These calculated values have been blurred a little, so none is exact

Crystal	System	Functional	Remark	Result
alpha-GaN	S_N-H_i complex	approximate HSE06	-	binding energy for E_F pinned at mid-gap -0.53 eV
monoclinic HfO2	Al substituting for Hf paired with substitutional Ba on the Hf sublattice	approximate HSE06	the host may rearrange around Al_Hf–Ba_Hf(0); the host may rearrange around Al_Hf(+1); the host may rearrange around Ba_Hf(+1); a lower state of Ba_Hf(+1) may be missing	binding energy for E_F pinned at the host's own trapped hole's level 1.13 eV
4H-SiC	nearest-neighbour pair of one B atom in place of a host C atom and interstitial C	approximate HSE06	B_C–C_i(+3) has rearranged away from the named sites	binding energy (attraction positive) for B_C(+1) + C_i(+2) → B_C–C_i(+3) 5.18 eV
2H-AlN	complex of the N vacancy and Ca on the Al sublattice at nearest-neighbour separation	approximate HSE06	at or just beyond a band edge in HSE06	ε(-2/-3) − E_V 5.66 eV
α-quartz SiO2	Al_Si substitution next to carbon on the oxygen site	approximate HSE06	Al_Si–C_O(-3) has rearranged away from the named sites; Al_Si–C_O(-3) may not be converged	complex binding energy with E_F at the conduction band's bottom -1.59 eV